# Learned estimates of DFT results for real and hypothetical materials

When As(0001)/monolayer PtTe2 is calculated with ML-r2SCAN+rVV10 with HSE06 band edges (remark: this method failed a lab check), the E_c − E_F at the interface is 0.44 eV. We ran ML-r2SCAN+rVV10 with HSE06 band edges on HfN(100)/monolayer Bi2Te3 (remark: this method failed a lab check) and found that its E_c − E_F at the interface is -0.89 eV. We ran ML-r2SCAN+rVV10 with HSE06 band edges on monolayer h-BN on Pt(111) (remark: this method failed a lab check) and found that its E_c − E_F at the interface is 3.94 eV. When PdBi2/monolayer MoS2 is calculated with ML-r2SCAN+rVV10 with HSE06 band edges (remark: this method failed a lab check), the E_c − E_F at the interface is 0.24 eV. We ran ML-r2SCAN+rVV10 with HSE06 band edges on monolayer MoSSe (S side down) on Ti(11-20) (remark: this method failed a lab check) and found that its E_c − E_F at the interface is 1.09 eV. When monolayer PdS2 on Ni(111) is calculated with ML-r2SCAN+rVV10 with HSE06 band edges (remark: this method failed a lab check), the E_c − E_F at the interface is 0.78 eV. We ran ML-r2SCAN+rVV10 with HSE06 band edges on Sb(0001)/monolayer SnO (remark: this method failed a lab check) and found that its E_c − E_F at the interface is 1.86 eV. We ran ML-r2SCAN+rVV10 with HSE06 band edges on Co(10-10)/monolayer PbI2 (remark: this method failed a lab check) and found that its E_c − E_F at the interface is -0.10 eV. We ran ML-r2SCAN+rVV10 with HSE06 band edges on Ni(111)/monolayer WSi2N4 (remark: this method failed a lab check) and found that its E_c − E_F at the interface is 0.78 eV. When Ir(100)/monolayer ZrSe2 is calculated with ML-r2SCAN+rVV10 with HSE06 band edges (remark: this method failed a lab check), the E_c − E_F at the interface is 0.50 eV. When monolayer antimonene on Pd(100) is calculated with ML-r2SCAN+rVV10 with HSE06 band edges (remark: this method failed a lab check), the E_c − E_F at the interface is 1.02 eV. When Re(10-10)/monolayer HfSe2 is calculated with ML-r2SCAN+rVV10 with HSE06 band edges (remark: this method failed a lab check), the E_c − E_F at the interface is 0.34 eV. We ran ML-r2SCAN+rVV10 with HSE06 band edges on Sn(100)/monolayer SnSe2 (remark: this method failed a lab check) and found that its E_c − E_F at the interface is 0.06 eV. When Ti3C2Cl2/monolayer MoSi2N4 is calculated with ML-r2SCAN+rVV10 with HSE06 band edges (remark: this method failed a lab check), the E_c − E_F at the interface is 1.24 eV. When NbSe2/monolayer MoS2 is calculated with ML-r2SCAN+rVV10 with HSE06 band edges (remark: this method failed a lab check), the E_c − E_F at the interface is 1.42 eV. We ran ML-r2SCAN+rVV10 with HSE06 band edges on monolayer GaSe on TiC(100) (remark: this method failed a lab check) and found that its E_c − E_F at the interface is 1.04 eV.